Neural-network predictions (not simulated directly).

ML-r2SCAN run on ordered Ga0.125Al0.875N [Cm], (001) surface plane, from the bulk band edges finished: CBM depth below vacuum = 1.63 eV
ML-r²SCAN+rVV10 run on AgBiCd2Se4 [I-42m], (101) surface plane, from the bulk band edges finished: CBM depth below vacuum = 4.60 eV
ML-r²SCAN+U run on ZnTe3O8 [Iba2], (110) surface, from the bulk band edges finished: CBM depth below vacuum = 4.17 eV
ML-r²SCAN+rVV10 run on Na4HgI4 [I4/m], (100) surface, from the bulk band edges finished: CBM depth below vacuum = 2.06 eV
ML-HSE06 run on BeGe3Te4 [I-42m], (102) surface plane, from the bulk band edges finished: CBM depth below vacuum = 3.93 eV
ML-HSE06 run on BaCr2(V2O7)2 [P-1], (01-1) surface, from the bulk band edges finished: CBM depth below vacuum = 4.45 eV
ML-r2SCAN run on AgCoO2 [R-3m], (01-12) surface, from the bulk band edges finished: CBM depth below vacuum = 4.05 eV
ML-HSE06 run on HfO4Si [I4_1/a], (001) surface plane, from the bulk band edges finished: CBM depth below vacuum = 2.19 eV
ML-HSE06 run on Ba2CrMoO8 [P1], (100) surface plane, from the bulk band edges finished: CBM depth below vacuum = 3.96 eV
ML-HSE06 run on GeLiRhZr [C2], (001) surface plane, from the bulk band edges finished: CBM depth below vacuum = 2.38 eV
ML-r²SCAN+rVV10 run on SiTeS [C2/m], (001) surface, from the bulk band edges finished: CBM depth below vacuum = 3.87 eV
ML-r²SCAN+rVV10 run on KSn(C2O4)F [P21/c], (10-1) surface, from the bulk band edges finished: CBM depth below vacuum = 2.87 eV
ML-r2SCAN run on O25Pb4S5Sn6 [C2/c], (100) surface plane, from the bulk band edges finished: CBM depth below vacuum = 2.59 eV
ML-HSE06 run on Ca2Li2O7SbY [Ima2], (411) surface plane, from the bulk band edges finished: CBM depth below vacuum = 1.41 eV
ML-HSE06 run on BFN2Ra2 [Pnma], (100) surface plane, from the bulk band edges finished: CBM depth below vacuum = -0.19 eV
ML-HSE06 run on CeF6K2 [Fm-3m], (111) surface plane, from the bulk band edges finished: CBM depth below vacuum = 4.23 eV
ML-r²SCAN+rVV10 run on PS [P2_1/c], (10-1) surface plane, from the bulk band edges finished: CBM depth below vacuum = 3.52 eV
ML-r2SCAN run on As2Cs2Se6Sn [P-3], (10-11) surface plane, from the bulk band edges finished: CBM depth below vacuum = 4.39 eV
ML-r2SCAN run on Li3O12Ta3Te [P1], (011) surface plane, from the bulk band edges finished: CBM depth below vacuum = 4.77 eV
ML-HSE06 run on Sr3MgCoO6 [C2/c], (001) surface, from the bulk band edges finished: CBM depth below vacuum = 2.55 eV
ML-r²SCAN+rVV10 run on FeO5Se2 [C2/c], (100) surface plane, from the bulk band edges finished: CBM depth below vacuum = 2.95 eV
ML-r²SCAN+rVV10 run on Ba2Sr2Bi2Se [I4/mmm], (100) surface, from the bulk band edges finished: CBM depth below vacuum = 2.48 eV
ML-r2SCAN run on BaO4Po3 [P-62c], (10-11) surface plane, from the bulk band edges finished: CBM depth below vacuum = 3.32 eV
ML-r2SCAN run on Na3GaS3 [P21/c], (100) surface, from the bulk band edges finished: CBM depth below vacuum = 1.80 eV
ML-HSE06 run on K3SbS3 [P213], (210) surface, from the bulk band edges finished: CBM depth below vacuum = 1.12 eV
ML-HSE06 run on F6SnZn [R-3], (11-20) surface plane, from the bulk band edges finished: CBM depth below vacuum = 5.82 eV
ML-r2SCAN run on Ca4GeN4 [P21/c], (001) surface, from the bulk band edges finished: CBM depth below vacuum = 0.56 eV
ML-r²SCAN+rVV10 run on CdS3Sb [R-3], (0001) surface plane, from the bulk band edges finished: CBM depth below vacuum = 5.30 eV
ML-r2SCAN run on O9Sb2Se3 [P2_1/c], (100) surface plane, from the bulk band edges finished: CBM depth below vacuum = 2.88 eV
ML-r²SCAN+rVV10 run on TlBiO2 [R-3m], (10-11) surface, from the bulk band edges finished: CBM depth below vacuum = 3.08 eV
ML-HSE06 run on MnO6Sr5 [P-1], (132) surface plane, from the bulk band edges finished: CBM depth below vacuum = -0.13 eV
ML-HSE06 run on CaMnPr2S5 [I4/mcm], (001) surface plane, from the bulk band edges (remark: 4f levels left out) finished: CBM depth below vacuum = 4.57 eV